Learned estimates of DFT results for possibly hypothetical materials (not first-principles results).

We ran ML-r2SCAN+rVV10 on non-crystalline 57TeO2-22SiO2-17TiO2-4BaO (mol%) (remark: a learned potential made the glass) and found that its tensile modulus is 52.2 GPa. We ran ML-r2SCAN+rVV10 on amorphous Ni64B15Al11Sr10 oxide (remark: a learned potential made the glass) and found that its tensile modulus is 83 GPa. When non-crystalline 34Y2O3-61.1GeO2-4.9In2O3 (mol%) is calculated with ML-r2SCAN+rVV10 (remark: a learned potential made the glass), the tensile modulus is 97 GPa. We ran ML-r2SCAN+rVV10 on non-crystalline Ge33Si4S63 (remark: a learned potential made the glass) and found that its tensile modulus is 20.0 GPa. When non-crystalline 78SrO-15.9Li2O-6.1Y2O3 (mol%) is calculated with ML-r2SCAN+rVV10 (remark: a learned potential made the glass), the tensile modulus is 57 GPa. We ran ML-r2SCAN+rVV10 on non-crystalline 43.5TiO2-38.8MgO-17.6Y2O3 (mol%) (remark: a learned potential made the glass) and found that its tensile modulus is 120 GPa. When amorphous Ge36Sn12Se22Te30 is calculated with ML-r2SCAN+rVV10 (remark: a learned potential made the glass), the tensile modulus is 28.0 GPa. We ran ML-r2SCAN+rVV10 on non-crystalline Sb15Se64Te21 (remark: a learned potential made the glass) and found that its tensile modulus is 17.0 GPa. When non-crystalline Hf0.79La0.21O0.421N0.983 is calculated with ML-r2SCAN+rVV10 (remark: a learned potential made the glass), the tensile modulus is 137 GPa. We ran ML-r2SCAN+rVV10 on amorphous Si54Hf25Zr21 oxide (remark: a learned potential made the glass) and found that its tensile modulus is 85 GPa. When non-crystalline 77In2O3-15.9SiO2-7.1ZnO (mol%) is calculated with ML-r2SCAN+rVV10 (remark: a learned potential made the glass), the tensile modulus is 104 GPa. We ran ML-r2SCAN+rVV10 on amorphous Zr62La24Lu14 oxide (remark: a learned potential made the glass) and found that its tensile modulus is 118 GPa. When amorphous Sb29Se44S27 is calculated with ML-r2SCAN+rVV10 (remark: a learned potential made the glass), the tensile modulus is 18.8 GPa. We ran ML-r2SCAN+rVV10 on non-crystalline Si19Te32S38Se11 (remark: a learned potential made the glass) and found that its tensile modulus is 14.6 GPa. We ran ML-r2SCAN+rVV10 on non-crystalline S34Ge8Sb18Se40 (remark: a learned potential made the glass) and found that its tensile modulus is 15.8 GPa. We ran ML-r2SCAN+rVV10 on non-crystalline N64H18Si11O7 (mass density 2.124 g cm⁻³) (remark: a learned potential made the glass) and found that its tensile modulus is 98 GPa. We ran ML-r2SCAN+rVV10 on non-crystalline 57TeO2-26.6Al2O3-16.5TiO2 (mol%) (remark: a learned potential made the glass) and found that its tensile modulus is 73 GPa. We ran ML-r2SCAN+rVV10 on non-crystalline 55.7Ga2O3-36.1ZnO-8.2In2O3 (mol%) (remark: a learned potential made the glass) and found that its tensile modulus is 108 GPa. We ran ML-r2SCAN+rVV10 on non-crystalline P39Ni38N15H8 (mass density 2.137 g cm⁻³) (remark: a learned potential made the glass) and found that its tensile modulus is 100 GPa. We ran ML-r2SCAN+rVV10 on amorphous Si81Ca19 oxide (remark: a learned potential made the glass) and found that its tensile modulus is 65 GPa. When non-crystalline S26Si29Se36Te9 is calculated with ML-r2SCAN+rVV10 (remark: a learned potential made the glass), the tensile modulus is 12.6 GPa. We ran ML-r2SCAN+rVV10 on non-crystalline Si45Sb8Te23Se24 (remark: a learned potential made the glass) and found that its tensile modulus is 29.5 GPa. We ran ML-r2SCAN+rVV10 on amorphous Si67B23Cr10 oxide (remark: a learned potential made the glass) and found that its tensile modulus is 53 GPa. When amorphous Zr95Nb5 oxide is calculated with ML-r2SCAN+rVV10 (remark: a learned potential made the glass), the tensile modulus is 138 GPa. When non-crystalline 75GeO2-25SrO (mol%) is calculated with ML-r2SCAN+rVV10 (remark: a learned potential made the glass), the tensile modulus is 58 GPa. We ran ML-r2SCAN on amorphous W60Lu40 (remark: a learned potential made the glass; the modulus is about 15% above a fully relaxed glass's) and found that its tensile modulus is 105 GPa. We ran ML-r2SCAN+rVV10 on non-crystalline Si62B21C9H8 (mass density 1.994 g cm⁻³) (remark: a learned potential made the glass) and found that its tensile modulus is 97 GPa. When non-crystalline 61Na2O-39B2O3 (mol%) is calculated with ML-r2SCAN+rVV10 (remark: a learned potential made the glass), the tensile modulus is 39.5 GPa. We ran ML-r2SCAN+rVV10 on amorphous Se58Ge7Te35 (remark: a learned potential made the glass) and found that its tensile modulus is 15.8 GPa. When amorphous Sb79Si11Zn10 oxide is calculated with ML-r2SCAN+rVV10 (remark: a learned potential made the glass), the tensile modulus is 75 GPa. When non-crystalline Si47Co29H24 (mass density 2.262 g cm⁻³) is calculated with ML-r2SCAN+rVV10 (remark: a learned potential made the glass), the tensile modulus is 131 GPa. We ran ML-r2SCAN+rVV10 on amorphous Si31Al26Zn25P18 oxide (remark: a learned potential made the glass) and found that its tensile modulus is 73 GPa.